Machine-learning estimates, not calculations

ML-r2SCAN+rVV10 gives P4/mmm MnGa(001) on P63/mmc Zr(10-10) a work of separation of 3.79 J/m².
ML-r2SCAN+rVV10 predicts that gallium arsenide (100) covered by Bi2Al4O9(100) has a work of separation of 1.02 J/m².
ML-r2SCAN+rVV10 predicts that BaAg5(0001) covered by Pt2B(0001) has a work of separation of 2.8 J/m².
ML-r2SCAN+rVV10 predicts that Nb(110) on SrF2(111) (fluorite structure) (remark: this method failed a lab check: a work of adhesion's change between two substrates) has a work of separation of 0.59 J/m².
ML-r2SCAN+rVV10 gives ruthenium(0001) on top of yttrium orthoaluminate (001) (orthorhombic perovskite type) (remark: this method failed a lab check: a work of adhesion's change between two substrates) a work of separation of 1.78 J/m².
ML-r2SCAN+rVV10 gives diiridium phosphide (111) covered by trivanadium silicide (111) a work of separation of 5.54 J/m².
ML-r2SCAN+rVV10 predicts that NdPdBi(110) covered by HfIr3(111) (remark: this method failed a lab check: work of separation) has a work of separation of 2.96 J/m².
ML-r2SCAN+rVV10 predicts that bismuth selenide (0001) covered by potassium tetrachloropalladate(II) (100) has a work of separation of 0.17 J/m².
ML-r2SCAN+rVV10 predicts that zirconium(0001) covered by tetrapalladium sulfide (100) has a work of separation of 4.72 J/m².
ML-r2SCAN+rVV10 gives tin disulfide (0001) covered by hexagonal silicon nitride (0001) a work of separation of 0.43 J/m².
ML-r2SCAN+rVV10 predicts that P-6m2 WC(10-10) on Fm-3m YN(100) (remark: this method failed a lab check: work of separation) has a work of separation of 1.49 J/m².
ML-r2SCAN+rVV10 gives MgSe2(100) covered by hafnium diboride (10-11) (remark: this method failed a lab check: work of separation) a work of separation of 2.24 J/m².
ML-r2SCAN+rVV10 predicts that monoclinic gallium oxide (100) covered by Sr3As4(010) has a work of separation of 0.63 J/m².
ML-r2SCAN+rVV10 gives nickel(111) on top of tantalum monoboride (101) (CrB type) (remark: this method has passed no lab check, and failed one on pairs that react) a work of separation of 4.17 J/m².
ML-r2SCAN+rVV10 predicts that calcium chloride (110) covered by TaMoN(001) (remark: this method failed a lab check: work of separation) has a work of separation of 0.51 J/m².
ML-r2SCAN+rVV10 gives chromium monoboride (021) covered by scandium diboride (0001) a work of separation of 6.69 J/m².
ML-r2SCAN+rVV10 gives silica(110) [I-42d] covered by copper dialuminide (110) (remark: this method failed a lab check: work of separation) a work of separation of 1.76 J/m².
ML-r2SCAN+rVV10 gives nickel(001) on top of zirconium silicate (101) (zircon type) (remark: this method failed a lab check: a work of adhesion's change between two substrates) a work of separation of 1.53 J/m².
ML-r2SCAN+rVV10 predicts that zirconium(0001) covered by Ru7B3(0001) has a work of separation of 5.38 J/m².
ML-r2SCAN+rVV10 predicts that hexagonal silicon nitride (10-10) covered by potassium hexafluorosilicate (110) has a work of separation of 0.99 J/m².
ML-r2SCAN+rVV10 predicts that NaRhO2(10-14) covered by nickel fluoride (100) has a work of separation of 0.97 J/m².
ML-r2SCAN+rVV10 predicts that MgPd(100) covered by dirhodium phosphide (100) has a work of separation of 3.31 J/m².
ML-r2SCAN+rVV10 gives Fd-3m C(110) on P4/nmm NdOBr(001) a work of separation of 0.23 J/m².
ML-r2SCAN+rVV10 gives Fm-3m ZrN(100) on P63/mmc BaAgSb(10-10) (remark: this method failed a lab check: work of separation) a work of separation of 0.69 J/m².